Surrogate-model predictions

At the ML-estimated r2SCAN+rVV10 level, RbDyO2 (0001) (R-3m) on Ba3As2O8 (0001) (R-3m) shows a work of separation of 0.64 J/m².

According to ML-estimated r2SCAN+rVV10, a Sn (100)/RuO2 (110) stack (remark: this method has passed no lab check, and failed one on pairs that react) has a work of separation of 1.68 J/m².